Properties predicted by machine learning for possibly hypothetical materials (not first-principles results):

With ML-HSE06, we obtain for the (001) facet of Sb3Mo3O7F19 (space group #14) (from the bulk band edges) a valence band maximum below the vacuum level of 11.1 eV.
Calculations on the (010) surface of Lu2P4O13 (space group C2221) (from the bulk band edges) with ML-r2SCAN yield a valence band maximum below the vacuum level of 9.4 eV.
Calculations on the (0001) surface of Sn5ZnO6 (space group P312) (from the bulk band edges) with ML-HSE06 yield a valence band maximum below the vacuum level of 5.1 eV.
With ML-r2SCAN+rVV10, we obtain for the (210) facet of AlSc3Sb4 (space group #215) (from the bulk band edges) a valence band maximum below the vacuum level of 4.8 eV.
Calculations on the (210) facet of gallium(III) telluride (Ga2Te3) (space group #62) (from the bulk band edges) with ML-HSE06 yield a valence band maximum below the vacuum level of 5.4 eV.
Calculations on the (001) facet of Bi2Ge2O7 (space group #2) (from the bulk band edges) with ML-HSE06 yield a valence band maximum below the vacuum level of 6.8 eV.
With ML-r2SCAN, we obtain for the (100) facet of AlSiSbO6 (space group #102) (from the bulk band edges) a valence band maximum below the vacuum level of 8.8 eV.
With ML-HSE06, we obtain for the (100) facet of Zn2PbSe3 (space group #135) (from the bulk band edges) a valence band maximum below the vacuum level of 5.8 eV.
With ML-r2SCAN, we obtain for the (110) surface of ZnGeN2 (space group I-42d) (from the bulk band edges) a valence band maximum below the vacuum level of 6.2 eV.
Calculations on the (10-1) facet of Bi3InO6 (space group #2) (from the bulk band edges) with ML-HSE06 yield a valence band maximum below the vacuum level of 5.5 eV.
Calculations on the (111) facet of RuMgPb2O6 (space group #12) (from the bulk band edges) with ML-r2SCAN yield a valence band maximum below the vacuum level of 5.3 eV.
Calculations on the (001) surface of C10H12CuP4O4 (space group P21/c) (from the bulk band edges) with ML-r2SCAN+rVV10 yield a valence band maximum below the vacuum level of 5.1 eV.
Calculations on the (11-23) surface of Ca4PtO6 (space group R-3c) (from the bulk band edges) with ML-HSE06 yield a valence band maximum below the vacuum level of 4.9 eV.
With ML-r2SCAN, we obtain for the (001) surface of ZnCrO4 (space group P-1) (from the bulk band edges) a valence band maximum below the vacuum level of 8.1 eV.
With ML-HSE06, we obtain for the (10-12) surface of HgSe (space group P3221) (from the bulk band edges) a valence band maximum below the vacuum level of 6.0 eV.
With ML-HSE06, we obtain for the (001) facet of TiAg4Te4 (space group #121) (from the bulk band edges) a valence band maximum below the vacuum level of 5.6 eV.
Calculations on the (110) surface of ZnMg2Te2Se (space group Cmc21) (from the bulk band edges) with ML-r2SCAN+rVV10 yield a valence band maximum below the vacuum level of 6.1 eV.
With ML-HSE06, we obtain for the (110) facet of C16H14CaNb2O4 (space group #15) (from the bulk band edges) a valence band maximum below the vacuum level of 6.0 eV.
Calculations on the (101) facet of BiSrRb (space group #62) (from the bulk band edges) with ML-r2SCAN yield a valence band maximum below the vacuum level of 2.8 eV.
With ML-HSE06, we obtain for the (010) facet of Ti3La5NaSe2O20 (space group #2) (from the bulk band edges) a valence band maximum below the vacuum level of 7.1 eV.
With ML-HSE06, we obtain for the (110) surface of NaPrTe2 (space group I4/mcm) (from the bulk band edges) (remark: 4f levels left out) a valence band maximum below the vacuum level of 4.2 eV.
With ML-r2SCAN+U, we obtain for the (0001) facet of RbUS2O8 (space group #194) (from the bulk band edges) a valence band maximum below the vacuum level of 3.3 eV.
Calculations on the (110) facet of rubidium diuranate (Rb2U2O7) (space group #12) (from the bulk band edges) with ML-HSE06 yield a valence band maximum below the vacuum level of 6.0 eV.
Calculations on the (01-2) facet of GeAs2F12 (space group #2) (from the bulk band edges) with ML-r2SCAN+rVV10 yield a valence band maximum below the vacuum level of 10.0 eV.